A fitted model's guesses for possibly hypothetical materials (not simulated directly)

When CaSe3 in P1 is calculated with ML-r²SCAN+rVV10 and r²SCAN, the highest LO frequency of the IR-active modes is 275 cm⁻¹.
We ran ML-r2SCAN on Cu$_{4}$Si$_{3}$ in P-3m1, #164 and found that its interband ε$_{2}$ at 3 eV is 12.7.